Learned estimates of DFT results for real and hypothetical materials (not calculations):

When glassy Ca0.49Hf0.31Y0.12La0.08O0.96N0.3 is calculated with ML-r2SCAN (remark: a learned potential made the glass), the static dielectric constant is 17.5.

When glassy Ge38As17Se45 (at.%) is calculated with ML-r2SCAN+D3 (remark: a learned potential made the glass), the formation energy is -0.08 eV/atom.

We ran ML-r2SCAN+rVV10 with HSE06 band edges on P63mc ZnO(0001)A on P63/mmc MoTe2(0001) and found that its valence offset (film less substrate) is -1.01 eV.

We ran ML-DD-RSH-CAM on H at an interstitial site in silver indium sulfide (Pna2_1) (remark: further charges may be stable) and found that its transition level above valence band (+1/0) is 2.04 eV.